Estimated by a model fitted to DFT

α-quartz SiO2, tin on the silicon site next to a missing oxygen atom by ML-predicted HSE06 → fixed-charge binding energy for Sn_Si(-1) + v_O(-1) → Sn_Si–v_O(-2) 2.14 eV
silicon, Be on Si's site next to a vacancy of Si by ML-estimated HSE06 (remark: shallow levels aren't counted) → transition level for +1/0 relative to the VBM 0.07 eV
hexagonal La2O3 (space group P-3m1), nearest-neighbor pair of interstitial Li and interstitial F by ML-predicted HSE06 → binding energy when E_F lies at the conduction band's bottom 0.19 eV
InGaZnO4 (space group P2/m), Zn_In substitutional defect next to a single Ga vacancy, an ordered alloy by surrogate HSE06 → binding energy (positive if they attract) (between neutral defects) 0.74 eV